monolayer GeS on RhTe2 / ML-r2SCAN+rVV10 with HSE06 band edges (remark: this method failed a lab check) / E_c − E_F at the interface 1.71 eV
amorphous Fe81Hf14Zn5 / ML-DFT (r2SCAN) (remark: a learned potential made the glass) / ΔE_form 0.06 eV atom⁻¹
amorphous Fe41Ni51Ta8 / ML-DFT (r2SCAN) (remark: a learned potential made the glass) / density ρ 9.49 g/cc
β-Al1.25In0.5Ga0.25O3/β-Al1.25In0.25Ga0.5O3 (substrate: β-Y2O3(010)) / an ML model of a dielectric-dependent hybrid + SOC (remark: this method failed a lab check) / conduction band offset of β-Al1.25In0.25Ga0.5O3 with respect to β-Al1.25In0.5Ga0.25O3 0.32 eV
monoclinic Al12Ag3P4Ru [C2/c] / ML-DFT (r2SCAN) / predicted E_gap 0.00 eV
Cd0.5625Zn0.4375Se/AlSb0.5As0.5 (substrate: InAs(001)) / ML-HSE06 + SOC (remark: this method failed a lab check) / valence band offset of Zn0.4375Cd0.5625Se with respect to AlAs0.5Sb0.5 -0.85 eV
InAs/AlSb0.25As0.75 (substrate: InAs(110)) / ML-HSE06 + SOC (remark: this method failed a lab check) / conduction band offset of AlAs0.75Sb0.25 with respect to InAs 0.94 eV
monoclinic AlPON2 [C2/c] / ML-DFT (r2SCAN) / isotopically pure average lattice thermal conductivity at room temperature (r2SCAN, BTE) 45 W m⁻¹ K⁻¹
largely disordered NiSc on amorphous ZrO2 / ML-DFT (r2SCAN) (remark: a learned potential made the glass; this method failed a lab check) / metal gate effective work function 3.54 eV
amorphous Ge11In9S80 / ML-r2SCAN+rVV10 (remark: a learned potential made the glass) / ΔE_form -0.16 eV atom⁻¹
MnPd5Zn6 [Immm] / ML-DFT (r2SCAN) / bulk modulus 146 GPa
rhombohedral YMg13Ga3AsPt [R3] / ML-DFT (r2SCAN) / heat of formation -0.33 eV atom⁻¹
Ti24Nb2O53 [C2] / ML-hybrid DFT (HSE06) / optical dielectric constant 5.41
orthorhombic La9Sc3Mo4N16 [Cmmm] / ML-DFT (r2SCAN) / resistivity ρ at 300 K 107 μΩ·cm
ThPtSi3 [I4mm] / ML-r2SCAN, quasi-harmonic to first order / mean linear thermal expansion coefficient at room temperature from r2SCAN 9.7 ppm/°C
trigonal CaIrTeO6 [P-31c] / ML-DFT (r2SCAN) / predicted E_gap 0.29 eV